Predictions of a model fitted to DFT for possibly hypothetical materials (not first-principles results):

Compound; Symmetry; Theory; Remark; Result
Pb(001)/orthorhombic perovskite-type SrHfO3(001) interface; -; ML-r2SCAN+rVV10 with HSE06 band edges; -; electron Schottky barrier 2.09 eV
Cu2CdGeS4; I-42m; ML-DFT-r2SCAN; -; static εr 10.8
Sr5In2P6; Pbam; ML-r2SCAN+rVV10; without LO-TO splitting; highest-frequency Γ mode without LO–TO splitting 368 cm⁻¹
CaHf2Sn2S8; Pmc2_1; ML-r2SCAN+rVV10, without spin-orbit coupling, averaged at 300 K, over all directions; -; average effective mass of holes 1.41 m0